A fitted model's guesses for materials that may not exist (not calculations)

According to ML-r2SCAN+U, PMoO5(11-2) (C2/c) has an ionization potential of 7.14 eV.
At the ML-r2SCAN meta-GGA level, the (001) surface of Li<sub>2</sub>KF<sub>4</sub> (#15) shows an ionization potential of 7.70 eV.